# Approximate values from a learned model for possibly hypothetical materials (not simulated directly)

Calculations on a Ni substitutional on Mg in monoclinic Cu2MgSiSe3S in Cm with ML-HSE06 (remark: further charges may be stable) yield a (0/−1) level's depth below the conduction band minimum of 0.94 eV.